Compound	Symmetry	System	Method	Remark	Result
HfSnO₄	#65	H at an interstitial site (Hᵢ), in the growth that favours it most	ML-r2SCAN with HSE06 band edges	further charges may be stable	formation energy with Fermi level in mid gap 0.1 eV
AgSnAsS₄	#74	H at an interstitial site (Hᵢ)	an ML model of the study of a defect (r2SCAN, against HSE06's band edges)	further charges may be stable	defect's formation energy in mid-gap, under the growth that favours it 0.7 eV
Ca₃SnO	#221	La substitutional on Ca (La(Ca)), in the growth that favours it most	ML-r2SCAN with HSE06 band edges	further charges may be stable	formation energy with Fermi level in mid gap 0.2 eV
magnesium bismuthide	#137	Ca substitutional on Bi (Ca(Bi))	an ML model of the study of a defect (r2SCAN+rVV10, against HSE06's band edges)	further charges may be stable	defect's formation energy in mid-gap, under the growth that favours it 2.2 eV
BaZrSiO₅	#2	Al substitutional on Si (Al(Si)), in the growth that favours it most	ML-r2SCAN with HSE06 band edges	further charges may be stable	formation energy with Fermi level in mid gap 0.1 eV
ScN	P63mc	Sc on N's site, in the growth that favours it most	ML-r2SCAN with HSE06 band edges	further charges may be stable	formation energy with Fermi level in mid gap 3.8 eV
Ba5Pt2O9	P321	La on Ba's site, in the growth that favours it most	ML-r2SCAN with HSE06 band edges	further charges may be stable	formation energy with Fermi level in mid gap 0.5 eV
manganese metagermanate	#161	P substitutional on Ge (P(Ge)), in the growth that favours it most	ML-r2SCAN with HSE06 band edges	further charges may be stable	formation energy with Fermi level in mid gap 0.8 eV
Mg2GeSiN4	Pmn21	interstitial H	an ML model of the study of a defect (r2SCAN, against HSE06's band edges)	further charges may be stable	defect's formation energy in mid-gap, under the growth that favours it 1.3 eV
MgGeS₃	#14	Ge interstitial (Geᵢ), in the growth that favours it most	ML-r2SCAN with HSE06 band edges	further charges may be stable	formation energy with Fermi level in mid gap 1.9 eV
Nb₃Sb₂Te₅	#217	O substitutional on Te (O(Te)), in the growth that favours it most	ML-r2SCAN with HSE06 band edges	further charges may be stable	formation energy with Fermi level in mid gap 3.2 eV
K3SrPu2O9	Cm	Na on Sr's site, in the growth that favours it most	ML-r2SCAN with HSE06 band edges	further charges may be stable	formation energy with Fermi level in mid gap 0.6 eV
BaSe3	P-421m	Se vacancy, in the growth that favours it most	ML-r2SCAN+rVV10 with HSE06 band edges	further charges may be stable	formation energy with Fermi level in mid gap 0.8 eV
MgBeSi2N4	I-4	N on Be's site, in the growth that favours it most	ML-r2SCAN with HSE06 band edges	further charges may be stable	formation energy with Fermi level in mid gap 6.9 eV
BaPbTeIF	#129	H at an interstitial site (Hᵢ)	an ML model of the study of a defect (r2SCAN, against HSE06's band edges)	further charges may be stable	defect's formation energy in mid-gap, under the growth that favours it 1.8 eV
Hg₂Ge₂AsP₃	#5	Al substitutional on Ge (Al(Ge)), in the growth that favours it most	ML-r2SCAN with HSE06 band edges	further charges may be stable	formation energy with Fermi level in mid gap 0.6 eV
La2O3	P-3m1	interstitial Na	an ML model of the study of a defect (r2SCAN, against HSE06's band edges, with one trapped carrier's self-interaction removed)	further charges may be stable	defect's formation energy in mid-gap, under the growth that favours it 0.7 eV
stannite-type Cu₂HgSnS₄	-	Hg vacancy (V(Hg)), in the growth that favours it most	ML-r2SCAN with HSE06 band edges	further charges may be stable	formation energy with Fermi level in mid gap 1.4 eV
RbZn2(HAsO4)(AsO4)	P-1	interstitial Zn, in the growth that favours it most	ML-r2SCAN with HSE06 band edges	further charges may be stable	formation energy with Fermi level in mid gap 2.1 eV
BaScAgTe3	Cmcm	interstitial Br, in the growth that favours it most	ML-r2SCAN+rVV10 with HSE06 band edges	further charges may be stable	formation energy with Fermi level in mid gap 2.4 eV
PZT 75/25	#107	Cu at an interstitial site (Cuᵢ)	an ML model of the study of a defect (r2SCAN, against HSE06's band edges, with one trapped carrier's self-interaction removed)	further charges may be stable	defect's formation energy in mid-gap, under the growth that favours it 1.4 eV
Sr₂Al₂O₅	#46	Eu substitutional on Sr (Eu(Sr)), in the growth that favours it most	ML-r2SCAN with HSE06 band edges	further charges may be stable	formation energy with Fermi level in mid gap -0.3 eV
tin disulfide	#11	H at an interstitial site (Hᵢ), in the growth that favours it most	ML-r2SCAN with HSE06 band edges	further charges may be stable	formation energy with Fermi level in mid gap 0.4 eV
SrGeTeO₆	#149	Ir substitutional on Ge (Ir(Ge)), in the growth that favours it most	ML-r2SCAN with HSE06 band edges	further charges may be stable	formation energy with Fermi level in mid gap 0.6 eV
La₁₀S₁₉	#86	S vacancy (V(S)), in the growth that favours it most	ML-r2SCAN with HSE06 band edges	further charges may be stable	formation energy with Fermi level in mid gap 0.4 eV
Sr₃ZnSe₄	#215	Ga substitutional on Sr (Ga(Sr)), in the growth that favours it most	ML-r2SCAN+rVV10 with HSE06 band edges	further charges may be stable	formation energy with Fermi level in mid gap 0.9 eV
MgCdSe2	P-4m2	N on Se's site, in the growth that favours it most	ML-r2SCAN+rVV10 with HSE06 band edges	further charges may be stable	formation energy with Fermi level in mid gap 2.4 eV
Ba2Sb2O7	Imma	Sb on Ba's site, in the growth that favours it most	ML-r2SCAN with HSE06 band edges	further charges may be stable	formation energy with Fermi level in mid gap -0.1 eV
Cu₂SiTeS₂	#44	S vacancy (V(S)), in the growth that favours it most	ML-r2SCAN+rVV10 with HSE06 band edges	further charges may be stable	formation energy with Fermi level in mid gap 1.5 eV
Zn₂SeS	#115	H at an interstitial site (Hᵢ), in the growth that favours it most	ML-r2SCAN with HSE06 band edges	further charges may be stable	formation energy with Fermi level in mid gap 2.0 eV
AgGaGeS4	I-4	interstitial H, in the growth that favours it most	ML-r2SCAN with HSE06 band edges	further charges may be stable	formation energy with Fermi level in mid gap 1.4 eV
CuMg₂InS₄	#121	Li at an interstitial site (Liᵢ), in the growth that favours it most	ML-r2SCAN with HSE06 band edges	further charges may be stable	formation energy with Fermi level in mid gap 0.6 eV